Surrogate-model predictions

baddeleyite-type hafnium(IV) oxide, O interstitial next to Mg on the Hf site (O_{i}–Mg_{Hf}) / ML-predicted HSE / binding energy (positive means attraction) for Mg_{Hf}′′ + O_{i}^× ⇌ (Mg_{Hf}-O_{i})′′: 0.6 eV
monoclinic hafnium zirconate in Pc, Na on the Hf site next to Mg on the Hf site (Na_{Hf}–Mg_{Hf}), alloy with ordered site occupancy / ML-HSE (remark: shallow levels aren't counted) / E_CBM - E(3−/5−): 3.44 eV
4H-SiC in P63mc, F on C's site next to F on C's site / estimated HSE (remark: shallow levels aren't counted) / E(4+/2+) - E_VBM: 0.7 eV
monoclinic indium gallium zinc oxide in P2/m, Na on the In site next to F on the O site (Na_{In}–F_{O}), alloy with ordered site occupancy / ML-estimated HSE / binding energy (positive means attraction) for neutral pair from neutral constituents: 3.31 eV
fcc nickel, vacancy-mediated N diffusion on the Ni sublattice / ML-predicted r²SCAN / migration barrier: 1.32 eV
fluorite-type calcium difluoride, interstitial Br diffusion, 1+ charge state / estimated r²SCAN / migration barrier: 1.09 eV
monoclinic zirconium(IV) oxide in P21/c, O interstitial next to Sr on the Zr site (O_{i}–Sr_{Zr}) / estimated HSE / binding energy (positive means attraction) for Sr_{Zr}′′ + O_{i}′′ ⇌ (Sr_{Zr}-O_{i})′′′′: -0.13 eV
rutile tin(IV) oxide, Co interstitial defect next to Te on the O site (Co_{i}–Te_{O}) / ML-HSE / binding energy (positive means attraction) for n-type limit, EF = Ec: 0.26 eV